Surrogate-model predictions

surrogate r²SCAN+rVV10 gives Pa-3 PdSb2(110) on Pm-3m Ca3SnO(110) (remark: this method failed a lab check: work of separation) a work of separation of 1.7 J/m².

surrogate r²SCAN+rVV10 gives AlB2-type YSi2 (10-11) deposited on rhombohedral InSe (0001) (remark: this method failed a lab check: work of separation) a work of separation of 0.3 J/m².

surrogate r²SCAN+rVV10 gives orthorhombic NbB (010) deposited on orthorhombic Fe3C (010) a work of separation of 4.68 J/m².

surrogate r²SCAN+rVV10 predicts that orthorhombic Hf3AlN (010) deposited on cubic PdCu3 (110) has a work of separation of 4.49 J/m².

surrogate r²SCAN+rVV10 gives R-3m KNdTe2(10-14) on P21/c Ba3As14(010) a work of separation of 0.37 J/m².

surrogate r²SCAN+rVV10 gives CsCl-type HoHg (111) deposited on rhombohedral Al4C3 (0001) (remark: this method failed a lab check: work of separation) a work of separation of 1.61 J/m².

surrogate r²SCAN+rVV10 predicts that Pm-3m PrCd(100) on P63/mmc SrAgP(10-10) (remark: this method failed a lab check: work of separation) has a work of separation of 1.54 J/m².

surrogate r²SCAN+rVV10 gives L12 Ni3Si (100) deposited on cubic FeNi3 (100) a work of separation of 6.02 J/m².